Surrogate-model predictions for materials that may not exist (not simulated directly).

crystal & symmetry & functional & predicted onset–gap separation (E_onset − E_gap) [eV] \\
\hline
monoclinic LiCrGe₂O₆ & #15 & ML-r2SCAN+U shifted to the HSE06 gap & 0.18 \\
rhombohedral Ca₃TeS₆ & #146 & ML-r2SCAN shifted to the HSE06 gap & 0.15 \\
monoclinic Ca₂Si₃O₈ & #12 & ML-r2SCAN shifted to the HSE06 gap & 0.58 \\
monoclinic MnIr₂Se₄ & #12 & ML-r2SCAN shifted to the HSE06 gap & 0.20 \\
monoclinic BaTe₄O₉ & #15 & ML-r2SCAN shifted to the HSE06 gap & 0.11 \\
tetragonal C₈H₉F₈N₄NiSb & #129 & ML-r2SCAN+rVV10 shifted to the HSE06 gap & 0.26 \\
orthorhombic Tl₂PdBr₃F & #38 & ML-r2SCAN+rVV10 shifted to the HSE06 gap & 1.24 \\
triclinic C₂₈H₂₈Br₂Sr₂N₄O₁₀ & #2 & ML-r2SCAN+rVV10 shifted to the HSE06 gap & 0.05 \\
triclinic H₁₅C₁₂Cl₂O₄F & #2 & ML-r2SCAN+rVV10 shifted to the HSE06 gap & 0.06 \\
tetragonal K₂TcBrCl₅ & #107 & ML-r2SCAN+rVV10 shifted to the HSE06 gap & 0.24 \\
trigonal RbPbFeCl₆ & #163 & ML-r2SCAN+rVV10 shifted to the HSE06 gap & 0.05 \\
Sb7H8N2O2 & P-1 & ML-r2SCAN+rVV10 shifted to the HSE06 gap & 0.26 \\
monoclinic Na₂SrNpBr₈ & #10 & ML-r2SCAN+rVV10 shifted to the HSE06 gap & 0.16 \\
orthorhombic ammonium dithiocarbamate & #29 & ML-r2SCAN+rVV10 shifted to the HSE06 gap & 0.18 \\
Bi2N2Se3 & P-1 & ML-r2SCAN+rVV10 shifted to the HSE06 gap & 0.32 \\
rhombohedral Cs₂Li₄Th₂ZrUO₁₂ & #160 & ML-r2SCAN shifted to the HSE06 gap & 0.45 \\